A fitted model's guesses for known or invented materials (not calculations).

Within ML-r2SCANh, hexagonal Se3O [P6_3mc] (remark: without LO-TO splitting) is found to have a top optical phonon of 727 cm⁻¹.
tetragonal intermetallic MnIr4Al5 [P4/mmm] was studied in ML-r2SCAN (remark: without LO-TO splitting), where its top optical phonon equals 415 cm⁻¹.
monoclinic Ag5NpSe5 (silver neptunium selenide) [C2/m] was studied in ML-r2SCAN (remark: without LO-TO splitting), where its top optical phonon equals 191 cm⁻¹.
monoclinic Ag2SiS3 [Cc] was studied in ML-r2SCAN (remark: without LO-TO splitting), where its top optical phonon equals 563 cm⁻¹.